Estimated by a model fitted to DFT

{"formula": "Pr(0001) on top of K3P(10-10)", "xc": "surrogate r2SCAN+rVV10", "remark": "this method failed a lab check: work of separation", "interfacial work of separation [J/m²]": 0.57}
{"formula": "NiTe2(0001) on top of Ti2GaN(0001)", "xc": "surrogate r2SCAN+rVV10", "interfacial work of separation [J/m²]": 2.96}
{"formula": "P63/mmc Nd(0001) on R-3c Ga2O3(01-12)", "xc": "surrogate r2SCAN+rVV10", "remark": "this method failed a lab check: work of separation", "interfacial work of separation [J/m²]": 2.45}
{"formula": "Al(111) on NiSi2(110) (fluorite structure)", "xc": "surrogate r2SCAN+rVV10", "remark": "this method has passed no lab check, and failed one on pairs that react", "interfacial work of separation [J/m²]": 2.02}
{"formula": "interface between Cd(0001) and HfGeO4(001)", "xc": "surrogate r2SCAN+rVV10", "remark": "this method failed a lab check: a work of adhesion's change between two substrates", "interfacial work of separation [J/m²]": 0.5}
{"formula": "SrHg(100) on top of CoGa3(100)", "xc": "surrogate r2SCAN+rVV10", "interfacial work of separation [J/m²]": 2.05}
{"formula": "LuPd(110) on top of Ir(100)", "xc": "surrogate r2SCAN+rVV10", "interfacial work of separation [J/m²]": 4.65}
{"formula": "Rh(111) on top of BAs(111)B", "xc": "surrogate r2SCAN+rVV10", "remark": "this method failed a lab check: work of separation", "interfacial work of separation [J/m²]": 3.35}